# Properties predicted by machine learning for possibly hypothetical materials (not calculations)

| crystal | space group | case | theory | result |
|---|---|---|---|---|
| Zr4IrAu(113) surface | P4/mmm | - | ML-RPBE | adsorption energy of CO by RPBE -2.68 eV |
| LuB12(211) surface | Fm-3m | - | ML-RPBE | adsorption energy of Cl by RPBE -1.82 eV |
| PdTl3(111) surface | I4/mmm | - | ML-DFT (r2SCAN) | adsorption energy of H2O by r2SCAN -0.29 eV |
| Mg3SnTe4(001) surface | I-42m | - | an ML model of the study of adsorption in HSE06 (starting from r2SCAN's structures) | adsorption energy of H by HSE06 0.97 eV |
| V2CSe2 | P-3m1 | (0001) surface | an ML model of the study of adsorption in HSE06 (starting from r2SCAN's structures) | adsorption energy of OH by HSE06 1.91 eV |
| Pt6BeSb2(10-10) surface | P-62m | - | ML-BEEF-vdW, on RPBE's structures | adsorption energy of H by BEEF-vdW -0.42 eV |
| La6Sc11Ta2Ge6C8(100) surface | I4/m | - | ML-RPBE | adsorption energy of H by RPBE -0.98 eV |
| SrZr(BO3)2(10-14) surface | R-3 | - | ML-DFT (r2SCAN) | adsorption energy of NH3 by r2SCAN -1.00 eV |
| YMgAuO3 | C2/m | (001) surface | ML-DFT (r2SCAN) | adsorption energy of CH3 by r2SCAN 0.94 eV |
| TlAl2N2(11-20) surface | P3m1 | - | ML-DFT (r2SCAN) | adsorption energy of H2O by r2SCAN -1.13 eV |
| HoMnCr(101) surface | Pnma | - | ML-RPBE | adsorption energy of H by RPBE -0.78 eV |
| VFe5Ga2(01-12) surface | R-3m | - | ML-DFT (r2SCAN) | adsorption energy of NH3 by r2SCAN -1.06 eV |
| TiCr2Ir3(011) surface | Pmma | - | ML-RPBE | adsorption energy of OH by RPBE -0.98 eV |
| Y21Al16Zn8Au3(0001) surface | R3m | - | ML-RPBE | adsorption energy of H by RPBE -0.60 eV |
| ScTaCo2Bi2(110) surface | Pmn21 | - | ML-RPBE | adsorption energy of N by RPBE -1.09 eV |
| Pt3Cu(111) surface | Pm-3m | - | ML-DFT (r2SCAN) | adsorption energy of O by r2SCAN 1.01 eV |
| Cu3Ni3Zr2C2(0001) surface | R-3m | - | ML-RPBE | adsorption energy of H by RPBE -0.23 eV |
| PdPt2Ag6(20-1) surface | C2/m | - | ML-DFT (r2SCAN) | adsorption energy of OH by r2SCAN 0.43 eV |
| Pt14PS13 | R3 | (0001) surface | ML-RPBE | adsorption energy of N by RPBE 0.90 eV |
| Ti2SnC(0001) surface | P63/mmc | - | ML-RPBE | adsorption energy of H by RPBE -1.28 eV |
| SrCaAuZn(100) surface | Amm2 | - | ML-DFT (r2SCAN) | adsorption energy of H by r2SCAN -0.47 eV |
| CaZn6Al2(112) surface | P4/mmm | - | ML-RPBE | adsorption energy of N by RPBE -0.36 eV |
| Co2SnBi(331) surface | Fm-3m | - | ML-DFT (r2SCAN) | adsorption energy of CO by r2SCAN -1.84 eV |
| Re2B(10-11) surface | R-3m | - | ML-DFT (r2SCAN) | adsorption energy of H by r2SCAN -0.90 eV |